Sr₂Ni₄GeP₃ [P4̄m2] by ML-r²SCAN → L* (CIELAB colour) 74
SrPdZn₂ [Cmcm] by ML-r²SCAN → L* (CIELAB colour) 85
Sn₂Ge [P1̄] by ML-r²SCAN → L* (CIELAB colour) 78
Ca₂Pd₃NiBi₄ [P3] by ML-r²SCAN → L* (CIELAB colour) 74
Y₃NbMg₈ [R3m] by ML-r²SCAN → L* (CIELAB colour) 80
PtNiZnTh [F4̄3m] by ML-r²SCAN → L* (CIELAB colour) 78
Ti₁₂Fe₃Ni₆Pd₂Au [Cmmm] by ML-r²SCAN → L* (CIELAB colour) 75
WRuAs [Pnma] by ML-r²SCAN → L* (CIELAB colour) 79